| Formula | Symmetry | Theory | Result |
|---|---|---|---|
| trigonal Ac1 O4 Ta1 | P-3m1 | ML-r2SCAN | average linear thermal expansion coefficient at 300 K 8 10⁻⁶/K |
| tetragonal Ir2 Mg3 Pd6 Rh1 | P4/mmm | ML-r2SCAN | ħω_p 4.3 eV |